Neural-network predictions

ML-HSE06 + SOC gives the In0.125Al0.5625Ga0.3125As–Ge heterointerface (substrate: Ge(110)) (remark: this method failed a lab check) a ΔEc (second layer relative to the first layer) of -0.24 eV.
ML-r2SCAN, over all directions gives monoclinic In4Bi2Se9 [P21/m] a conduction-band effective mass of 0.35 mₑ.
ML-r²SCAN gives trigonal Pt3CoGaIn2 [P3] a formation energy per atom of -0.43 eV atom⁻¹.
ML-r²SCAN predicts that trigonal In2NiTe9Pt2 [P-31m] has a plasma frequency of 2.88 eV.
ML-r2SCAN+rVV10 gives amorphous La2O3–ZrO2–Nb2O5 (63.8 mol% La2O3, 27.6 mol% ZrO2, 8.6 mol% Nb2O5) (remark: a learned potential made the glass) a formation energy of -3.64 eV atom⁻¹.
ML-r²SCAN gives Ti2Ga2Fe3Rh3 [Cmcm] an average linear thermal expansion coefficient at 300 K of 10.1 ppm/K.
ML-r2SCAN+rVV10 with HSE06 band edges predicts that CaMoO4(101) contacted by Zr2Ni(101) (remark: this method failed a lab check) has a Schottky barrier Φn of 0.33 eV.
ML-r²SCAN gives tetragonal Sr2GeSbN [I4/mmm] a shear modulus μ of 31.4 GPa.
ML-r2SCAN+rVV10 predicts that Ag2O3(010) on an AlGaN2(100) [wurtzite (11-20)] substrate (remark: this method failed a lab check) has an ideal work of separation (W_sep) of 3.37 J/m².
ML-r2SCAN+rVV10 predicts that Pd3V3Bi4 [P-6m2] has a bulk modulus of 92 GPa.
ML-r2SCAN with HSE06's shift predicts that amorphous Al2O3–ZnO (86.9 mol% Al2O3, 13.1 mol% ZnO) (remark: a learned potential made the glass; this method failed a lab check) has an estimated optical band gap (Tauc) of 5.09 eV.
ML-PBEsol+U predicts that Zr15VO32 [P1] has a low-frequency dielectric constant of 21.9.
ML-r2SCAN+rVV10 gives monoclinic Ga2Cd4Al4Sb4Te9 [P21/c] an estimated bandgap of 1.08 eV.
ML-r2SCAN+rVV10 and HSE06 gives monoclinic C8H20Br2CoN4O4 [P21/c] a low-frequency dielectric constant of 4.16.
ML-r2SCAN+U predicts that trigonal FeAcTeO6 [P-31c] (remark: without LO-TO splitting) has a highest-frequency Γ mode without LO–TO splitting of 715 cm-1.
ML-r²SCAN gives tetragonal Y2In8Te9Pd3Ru4 [P-42m] a shear modulus μ of 36.6 GPa.